{"formula": "hexagonal WSe2", "sg": "P63/mmc, no. 194", "case": "H at an interstitial site (H_i), in the growth regime where the defect forms most readily", "xc": "ML-r2SCAN+rVV10 with HSE06 band edges", "remark": "further charges may be stable", "formation energy with Fermi level at valence band top (charge -1) [eV]": 3.47}
{"formula": "monoclinic AgSbS2", "sg": "C2/c, no. 15", "case": "C replacing Sb (CSb), in the growth regime where the defect forms most readily", "xc": "ML-r2SCAN with HSE06 band edges", "remark": "further charges may be stable", "formation energy with Fermi level at valence band top (charge -1) [eV]": 3.55}
{"formula": "monoclinic SnH4", "sg": "P21/c, no. 14", "case": "Te replacing H (TeH), in the growth regime where the defect forms most readily", "xc": "ML-r2SCAN with HSE06 band edges", "remark": "further charges may be stable", "formation energy with Fermi level at valence band top (charge -1) [eV]": 5.95}
{"formula": "orthorhombic Ta2Pd3Se8", "sg": "Pbam, no. 55", "case": "Co replacing Se (CoSe), in the growth regime where the defect forms most readily", "xc": "ML-r2SCAN with HSE06 band edges", "remark": "further charges may be stable", "formation energy with Fermi level at valence band top (charge -1) [eV]": 2.66}